ML-DFT (r2SCAN) gives MoIr2Rh (Pmm2) an interband ε2 (1 eV) of 47.4. ML-hybrid DFT (HSE06) predicts that As₆Ba₈O₃₆P₂PuTe₃ (P1̄) has an estimated band gap with spin-orbit coupling of 3.32 eV. ML-HSE06+SOC predicts that ZnSe/Al0.6875Ga0.3125Sb on GaSb(001) has an estimated second layer's gap of 1.34 eV. ML-DFT (r2SCAN) predicts that Au₂EuSi₂ (I4/mmm) has a least unscreened plasma energy over polarisations of 4.21 eV.